ML estimates (not simulated directly).

Within ML-HSE06 + SOC, SiGe (Ge content 68.75%)/SiGe (Ge content 53.125%), strained to Si0.09375Ge0.90625 (001) (remark: this method failed a lab check) is found to have an E_v(first layer) - E_v(second layer) of 0.09 eV. amorphous Si23.4B13.6Zn5.5O26.4N31 was studied in ML-r2SCAN+rVV10 (remark: a learned potential made the glass), where its E_form equals -1.67 eV/atom. Within ML-GW (G0W0 from r2SCAN), La3CuSnS7 (P6_3, no. 173) is found to have an estimated VBM–CBM gap of 2.88 eV. C14H10BrNO2 (Cc, no. 9) was studied in ML-DFT (r2SCAN), where its clamped-ion dielectric permittivity ε(∞) equals 3.10. Within ML-DFT (r2SCAN), Rb2K4CdP2Te (R-3m) is found to have a mean κ_lat at 300 K with no phonon–isotope scattering (r2SCAN phonon BTE) of 0.73 W/mK. Mn(NO3)2 (Pa-3, no. 205) was studied in ML-hybrid DFT (HSE06), where its estimated VBM–CBM gap equals 4.53 eV. Within ML-r2SCAN+rVV10, C10H9N3OSe (P-1) is found to have a m_h of 6.7 m_e. Within ML-RPBE, an Al12Fe4Ru9S3(001) slab (C2/m, no. 12) is found to have a surface energy σ of 0.24 J/m2. Within ML-HSE06 on a learned potential's paths, Zn vacancy migration in ZnGeO3 (R-3, no. 148) (ion charge: 2, path: the easiest) is found to have a migration energy ΔE_m of 0.70 eV. Within ML-r2SCAN+rVV10, 1L-MoSe2 on a NiTe2 electrode is found to have an ideal work of separation (unrelaxed) of 0.30 J/m2. Within ML-r2SCAN+rVV10 with HSE06 band edges, a Fm-3m Pt (111)/Fm-3m NaCl (100) stack (remark: this method failed a lab check) is found to have an n-type barrier height of 3.41 eV. WRe5Ga6Si6 (Pmm2, no. 25) was studied in ML-DFT (r2SCAN), where its intraband plasma frequency equals 2.33 eV. Within ML-RPBE, a GdAg2Cl4(10-14) slab (R-3m, no. 166) is found to have an OH adsorption energy (RPBE) of -0.34 eV. Neutral V_Li in Rb3LiPtO4 (C2/c, no. 15) (Li-rich) was studied in ML-DFT (r2SCAN), where its defect formation energy equals 3.49 eV. a Zn3Cu6Pd4Pt8(110) slab (P4/mmm, no. 123) was studied in ML-DFT (r2SCAN), where its surface energy σ equals 1.72 J/m2. Within ML-hybrid DFT (HSE06), Si30H14CuF8O4 (P-1) is found to have an estimated VBM–CBM gap of 1.45 eV. Within ML-hybrid DFT (HSE06), Zr_Y in YZn3N3 (P6_3/mmc, no. 194) (remark: further charges may be stable) is found to have a (+/0) donor level above the valence band of 1.84 eV. Within ML-DFT (PBEsol), LaOs2Bi2 (I4/mmm) is found to have a K_0 of 76 GPa. Within ML-DFT (r2SCAN), K2LiBe2F7 (P-42_1m, no. 113) (at 300 K) is found to have an isotopically pure lattice thermal conductivity of 1.38 W/mK. Within an ML model of a learned potential, amorphous Si14.1Ta12.5Sc5.5O67.8 is found to have a dens. of 4.46 g/cm³. a MgPd2Pt(210) slab (I4/mmm, no. 139) was studied in ML-DFT (r2SCAN), where its work function φ equals 4.54 eV. Within ML-r2SCAN+rVV10, monolayer ZrSe2 on CoSi2(111) is found to have an ideal work of separation (unrelaxed) of 0.69 J/m2. Within ML-HSE06 on a learned potential's paths, Na vacancy migration in NaGaO2 (R-3m, no. 166) (ion charge: 1, path: the easiest) is found to have a migration energy ΔE_m of 0.50 eV. Within ML-DFT (r2SCAN), BaPdHf7O16 (P1, no. 1) is found to have a m_h of 10.8 m_e. amorphous Hf19.8La11.4Ta3.5O65.3 was studied in ML-r2SCAN+rVV10 (remark: a learned potential made the glass), where its dens. equals 8.18 g/cm³. MnAl4GaFe5Rh (P312, no. 149) was studied in ML-DFT (PBEsol), where its electron-phonon resistivity at 300 K equals 58 μΩ·cm. Ba6As2N (P2_1/c, no. 14) was studied in ML-DFT (r2SCAN), where its mean linear CTE at 300 K equals 16.7 ×10⁻⁶ K⁻¹. Within ML-r2SCAN+rVV10, a BaSrPF(102) slab (P2_1/c, no. 14) is found to have an ionization potential (IP) of 2.73 eV. Within ML-r2SCAN on a learned potential's paths, Ca migration by the vacancy mechanism in CaAlIn2 (Cmcm) (path: the easiest) is found to have a migration energy ΔE_m of 1.34 eV. Pm-3m AuZn(110) on Fm-3m SrS(100) was studied in ML-r2SCAN+rVV10 (remark: this method failed a lab check), where its work of separation W_sep equals 0.79 J/m2. Within ML-r2SCAN+rVV10 with HSE06 band edges, P-3m1 PtTe2(0001) on P212121 ZnO2H2(001) (remark: this method failed a lab check) is found to have an n-type barrier height of 1.96 eV. Ba3AlN3 (Cmce) was studied in ML-r2SCAN and r2SCAN+rVV10, where its static dielectric constant equals 29.1.